* TaTe2Cl6 (P-1): ML-r2SCAN+rVV10 m_h 2.75 m₀
* breathing pyrochlore CuInCr4S8: ML-r²SCAN m_h 3.2 m₀
* triclinic calcium vanadium oxide (Ca5V3O13) (P-1, No. 2): ML-r2SCAN+U m_h 15.1 m₀
* monoclinic NpS2Cl2 (C2/m, No. 12): ML-r2SCAN+rVV10 m_h 8.5 m₀
* trigonal gadolinium rhodium oxide (GdRhO3) (P3, No. 143): ML-r²SCAN m_h 4.6 m₀
* Li3Mn9Tl2Bi3Br14 (Cm): ML-r2SCAN+rVV10 m_h 1.00 m₀
* triclinic Ti8GeC3O24 (P1, No. 1): ML-r2SCAN+rVV10 m_h 8.5 m₀
* tetragonal gallium aluminum arsenide (Ga2AlAs3) (I-4m2, No. 119): ML-r2SCAN+rVV10 m_h 0.43 m₀
* tetragonal BaRuOBr4 (I-4m2, No. 119): ML-r²SCAN m_h 1.60 m₀
* rhombohedral SnTa(VO4)3 (R3, No. 146): ML-r²SCAN m_h 7.2 m₀
* Ba6V13In3Cu3S28 (P21): ML-r²SCAN m_h 11.6 m₀
* monoclinic TlAsSe2 (Cc, No. 9): ML-r2SCAN+rVV10 m_h 0.86 m₀